Surrogate-model predictions (not simulated directly)

Crystal	Space group	Case	Theory	Remark	Result
Pb (111)/monoclinic tungsten trioxide-type WO3 (010) interface	-	-	ML-r²SCAN+rVV10	this method failed a lab check	work of separation 0.53 J/m²
InAl2BiSb2	P3m1	-	ML-r²SCAN+rVV10	-	hole mass 0.310 m_e
SrZrxGe1−xO3 (x = 0.25)/CaGeO3, strained to KNbO3 (001)	-	-	an ML model of a dielectric-dependent hybrid+SOC	this method failed a lab check	electron barrier from the first layer into the second -1.14 eV
(ZnO)0.426(ZrO2)0.298(GeO2)0.213(Al2O3)0.064 glass	-	-	ML-r²SCAN	a learned potential made the glass	static dielectric constant 14.4
CaZr(PO4)2	Pnma	(013) surface plane	ML-r²SCAN+U+rVV10	-	ionization potential 7.46 eV
Zr31SiN32	C2221	-	ML-r²SCAN	-	shear modulus 163 GPa
K on GaN(10-10)	-	-	ML-r²SCAN with HSE06 band edges	this method failed a lab check	electron barrier 0.86 eV
Ba2(NO3)(OH)3	P-62m	-	ML-HSE	-	electronic permittivity 2.63
SrHgSe2	I-42d	(110) surface plane	ML-r²SCAN	-	ionization potential 5.31 eV
Ba2(O2)F2	C2/m	-	ML-r²SCAN	-	static dielectric constant 9.3
KLaNi4Si4	P4/mmm	-	ML-r²SCAN	-	shear modulus 32.0 GPa
(SiO2)0.64(MgO)0.36 glass	-	-	ML-r²SCAN	a learned potential made the glass	estimated gap with tail states 4.35 eV
ZnCrSnS4	Imma	-	ML-r²SCAN+rVV10	-	shear modulus 32.9 GPa
Cs6In2Hg2PBr13	Amm2	-	ML-HSE	-	estimated band gap 2.28 eV
NaTaO3/Ba0.5Pb0.5Sn0.25Ti0.75O3, strained to Ba0.5Sr0.5Hf0.25Sn0.75O3 (001)	-	-	an ML model of a dielectric-dependent hybrid+SOC	this method failed a lab check	hole barrier from the first layer into the second -0.46 eV
(SiO2)0.551(Ta2O5)0.239(Sc2O3)0.21 glass	-	-	ML-r²SCAN	a learned potential made the glass	estimated gap with tail states 3.96 eV
BaZnO2	Pnma	(101) surface	an ML model of the study of adsorption in HSE06 (starting from r²SCAN's structures)	-	adsorption energy of H by HSE06 0.30 eV
LaxBi1−xGaO3 (x = 0.5)/SrTiO3, strained to BaSnO3 (001)	-	-	an ML model of a dielectric-dependent hybrid+SOC	this method failed a lab check	electron barrier from the first layer into the second -0.81 eV
In0.25Al0.75As0.125P0.875/Al0.4375Ga0.5625As on GaAs(001)	-	-	ML-HSE06+SOC	this method failed a lab check	electron barrier from the first layer into the second 0.42 eV
AgIn3As2Te2	Fmm2	-	ML-r²SCAN	-	formation energy -0.34 eV/atom
Pd3B on ZnTe(110)	-	-	ML-r²SCAN with HSE06 band edges	this method failed a lab check	electron barrier 1.17 eV
1L-phosphorene/Td-MoTe2 interface	-	-	ML-r²SCAN+rVV10 with HSE06 band edges	this method failed a lab check	electron barrier 0.93 eV
Tl2SnZrS4	C2/c	-	ML-HSE	-	electronic permittivity 9.7
CoCuPt	Pmmm	-	ML-r²SCAN	-	estimated band gap 0.00 eV
CsMo2O4F5	C2/c	-	ML-HSE06+D3	-	formation energy -2.40 eV/atom
LiIn3S4	Immm	-	ML-r²SCAN	-	mean lattice thermal conductivity with one isotope of each element at 300 K by the Boltzmann equation in r2SCAN 1.42 W/(m K)
Ni3Nb2O8(TeO3)	C2/m	-	ML-r²SCAN+U	-	hole mass 6.5 m_e
R-3m Bi (01-12)/C2/c Li3TaO4 (010) stack	-	-	ML-r²SCAN+rVV10 with HSE06 band edges	this method failed a lab check	electron barrier 2.51 eV
Cs3Na2Ca5Nd5Te15	Cmcm	-	ML-r²SCAN and r²SCAN+rVV10	-	static dielectric constant 13.0
Pm-3m Ti3AlC(110) on Fm-3m PbS(111)	-	-	ML-r²SCAN+rVV10	this method failed a lab check	work of separation 3.33 J/m²
SrZnPtO4	C2/c	-	ML-r²SCAN	-	formation energy -1.65 eV/atom
RbNaTlGaF6	F-43m	(331) surface plane	an ML model of the study of adsorption in HSE06+D4 (starting from r²SCAN's structures)	-	adsorption energy of CO by HSE06+D4 -0.30 eV